Surrogate-model predictions (not simulated directly).

Formula & Symmetry & System & Method & Remark & Result \\
\hline
S53Ge30As17 glass & - & - & ML-r²SCAN+D3 & a learned potential made the glass & ΔEf -0.2 eV per atom \\
AcOCl(001) (P4/nmm)/CsF(100) (Fm-3m) heterojunction & - & - & ML-r²SCAN+rVV10 with HSE06 band edges & - & ΔEv (AcOCl relative to CsF) 0.0 eV \\
Ag2CdSnS4 & Pc & N on S's site & ML-HSE06 hybrid DFT & further charges may be stable & E(-1/0) - E_VBM 0.7 eV \\
InGaP2(100) (P-4m2) [zincblende (110)]/MgPdF6(0001) (R-3) interface & - & - & ML-r²SCAN+rVV10 & this method failed a lab check & separation work 2.3 J/m^2 \\
rhenium technetium silicide ReTc2Si & P4/mmm & (103) face & ML-r2SCAN meta-GGA & - & workfunction 4.7 eV \\
intermetallic Y2CoPtZn & Imm2 & - & ML-r2SCAN meta-GGA & - & estimated electronic band gap 0.0 eV \\
β-Al0.5In0.25Ga1.25O3–β-Al0.5Ga1.5O3 heterointerface, pseudomorphic on β-Al0.5Ga1.5O3(010) & - & - & an ML model of a dielectric-dependent hybrid + spin-orbit coupling & this method failed a lab check & ΔEv (β-Al0.5In0.25Ga1.25O3 relative to β-Al0.5Ga1.5O3) 0.1 eV \\
Au & - & dilute Ba solute & ML-r2SCAN meta-GGA & - & solution energy relative to the elemental solute -0.3 eV \\
Ti6CN5 & C2/m & - & ML-r2SCAN meta-GGA & - & K0 289 GPa \\
titanium tantalum phosphide TiTaP2 & P21/m & - & ML-HSE06 hybrid DFT & - & estimated electronic band gap 0.0 eV \\
Sr2Zn4SnS3 & P-4m2 & - & ML-r2SCAN meta-GGA & - & estimated electronic band gap 0.0 eV \\
Ag2 As3 Bi6 Ca9 Te3 & Immm & (110) face & ML-r²SCAN+rVV10 & - & workfunction 3.9 eV \\